Calculated results with some random noise added

According to approximate HSE06 hybrid DFT, the v_O-v_Hf associate in monoclinic HfO2 (No. 14) (remark: v_Hf–v_O(-4) may not be converged; v_Hf–v_O(-5) may not be converged; at or just beyond a band edge in HSE06) has a trap depth E_c − E_t (5-/4-) of -0.33 eV.
At the approximate HSE06 hybrid DFT level, the F_O-Al_Si associate in quartz (SiO2) (No. 154) shows a trap depth E_c − E_t (2-/0) of 1.24 eV.